Estimates, from a fitted model

Each compound, then its ML-estimated energy gap [eV]
InAs0.96Sb0.04: 0.36
Ba1 Na2 O2: 4.38
Zn2NF: 3.28
Mg0.97Mn0.03Cd2HgSe4: 1.61
Er1 N3 W1: 1.86
Br2 Cu1 I2 Rb2 (Cmce): 1.55
MnP2: 0.38
Al4N0.02C2.98: 2.29
Ca2.94Mg0.06N2: 1.74
Li0.9Zn0.1Ge1.97Ga0.03N3: 3.74
ErV2NdO8: 3.55
K0.08Rb0.92FeGeO4: 2.95
Sb2 Se4 Sr1: 1.12
Zn0.77Cd2.23P2: 0.86
Cs2 Hg7 Li2 S11 Si1: 1.98
Cs1 Gd1 Ge1 S4: 3.49
Al2 Bi3 I1 Te7: 0.66
Zn2Zr0.45Te2.55O8: 3.90
Ag1 Mn1 O6 Se1: 1.52
Zn0.1Mn0.9Ga2Se4: 2.53
Ga2 Pd1 Se4 (I-4): 1.64
CdCu2GeSe2.9S1.1: 1.51
Fe1 Na2 S4 Sn1: 1.61
Fm-3m Mg2Ge0.71Si0.29: 0.71